largely disordered PtY gate on hafnium oxide, interfacial oxygen 2 nm⁻² by ML-r2SCAN (remark: a learned potential made the glass) => rigid work of separation 3.81 J/m2
Ba3Ta gate on alumina by ML-r2SCAN (remark: a learned potential made the glass) => rigid work of separation 2.45 J/m2
largely disordered NiZr gate on hafnium oxide, interfacial oxygen 4.5 nm⁻² by ML-r2SCAN (remark: a learned potential made the glass) => rigid work of separation 3.85 J/m2
Pt3Mo gate on silica by ML-r2SCAN (remark: a learned potential made the glass) => rigid work of separation 0.62 J/m2
largely disordered NbZr gate on zirconia by ML-r2SCAN (remark: a learned potential made the glass) => rigid work of separation 4.19 J/m2
crystalline IrNi gate on zirconia by ML-r2SCAN (remark: a learned potential made the glass) => rigid work of separation 1.62 J/m2
crystalline TiAlN2 gate on hafnium silicate by ML-r2SCAN (remark: a learned potential made the glass) => rigid work of separation 1.42 J/m2
crystalline IrWN2 gate on hafnium oxide by ML-r2SCAN (remark: a learned potential made the glass) => rigid work of separation 1.89 J/m2
crystalline TiAlN2 on amorphous ZrO2 with 2 O/nm² between them by ML-r2SCAN (remark: a learned potential made the glass) => rigid work of separation 4.24 J/m2
GaSi gate on hafnium oxide by ML-r2SCAN (remark: a learned potential made the glass) => rigid work of separation 1.52 J/m2
largely disordered LaY gate on hafnium oxide by ML-r2SCAN (remark: a learned potential made the glass) => rigid work of separation 3.90 J/m2
Cr3Pt on amorphous ZrO2 by ML-r2SCAN (remark: a learned potential made the glass) => rigid work of separation 2.87 J/m2
Re3Zr gate on alumina, interfacial oxygen 7 nm⁻² by ML-r2SCAN (remark: a learned potential made the glass) => rigid work of separation 2.67 J/m2
AuPd gate on zirconia by ML-r2SCAN (remark: a learned potential made the glass) => rigid work of separation 0.85 J/m2
TiSi3 gate on silica by ML-r2SCAN (remark: a learned potential made the glass) => rigid work of separation 0.63 J/m2
Sn3Y gate on hafnium oxide by ML-r2SCAN (remark: a learned potential made the glass) => rigid work of separation 1.52 J/m2
largely disordered LaRu gate on hafnium oxide, interfacial oxygen 2 nm⁻² by ML-r2SCAN (remark: a learned potential made the glass) => rigid work of separation 3.43 J/m2
FeMo gate on silica by ML-r2SCAN (remark: a learned potential made the glass) => rigid work of separation 1.81 J/m2
Al3Mo gate on zirconia by ML-r2SCAN (remark: a learned potential made the glass) => rigid work of separation 1.90 J/m2
Sr3Nb gate on silica by ML-r2SCAN (remark: a learned potential made the glass) => rigid work of separation 2.99 J/m2
MgW gate on hafnium oxide by ML-r2SCAN (remark: a learned potential made the glass) => rigid work of separation 2.02 J/m2
crystalline Mo3ScN4 gate on hafnium oxide by ML-r2SCAN (remark: a learned potential made the glass) => rigid work of separation 2.17 J/m2
crystalline HfTiN2 gate on zirconia, interfacial oxygen 4.5 nm⁻² by ML-r2SCAN (remark: a learned potential made the glass) => rigid work of separation 5.26 J/m2